Approximate values from a learned model.

a-BeN gate dielectric on InSb by ML-r2SCAN with hybrid band edges (remark: a learned potential made the glass; this method failed a lab check) → electron barrier 3.05 eV
a-Sc₀.₅Ba₀.₅O₀.₇₆N₀.₃₃ gate dielectric on GaN by ML-r2SCAN with hybrid band edges (remark: a learned potential made the glass; this method failed a lab check) → electron barrier 0.75 eV
a-Y₀.₈Ta₀.₂O₁.₇ gate dielectric on ML MoTe₂ by ML-r2SCAN with hybrid band edges (remark: a learned potential made the glass; this method failed a lab check) → electron barrier 2.59 eV
a-Sc₀.₆Zr₀.₄O₁.₇ gate dielectric on Si by ML-r2SCAN with hybrid band edges (remark: a learned potential made the glass; this method failed a lab check) → electron barrier 1.36 eV
a-Pr₀.₉Y₀.₁O₁.₅ gate dielectric on 4H-SiC by ML-r2SCAN with hybrid band edges (remark: a learned potential made the glass; this method failed a lab check; 4f levels left out) → electron barrier -0.24 eV
a-Sc₂Si₂O₇ gate dielectric on ML WSe₂ by ML-r2SCAN with hybrid band edges (remark: a learned potential made the glass; this method failed a lab check) → electron barrier 1.81 eV
a-Al₀.₆Zr₀.₄O₁.₇ gate dielectric on ML MoTe₂ by ML-r2SCAN with hybrid band edges (remark: a learned potential made the glass; this method failed a lab check) → electron barrier 1.55 eV
a-Pr₀.₆Hf₀.₄O₁.₇ gate dielectric on GaN by ML-r2SCAN with hybrid band edges (remark: a learned potential made the glass; this method failed a lab check; 4f levels left out) → electron barrier 1.71 eV
a-GeTe₂ gate dielectric on InAlAs₂ by ML-r2SCAN with hybrid band edges (remark: a learned potential made the glass; this method failed a lab check) → electron barrier 0.82 eV
a-Lu₀.₇Sn₀.₃O₁.₆₅ gate dielectric on Si by ML-r2SCAN with hybrid band edges (remark: a learned potential made the glass; this method failed a lab check) → electron barrier 0.52 eV
a-Ba₀.₇Y₀.₃O₁.₁₅ gate dielectric on GaN by ML-r2SCAN with hybrid band edges (remark: a learned potential made the glass; this method failed a lab check) → electron barrier 1.04 eV
a-Hf₀.₆Dy₀.₄O₁.₈ gate dielectric on Ge by ML-r2SCAN with hybrid band edges (remark: a learned potential made the glass; this method failed a lab check; 4f levels left out) → electron barrier 2.75 eV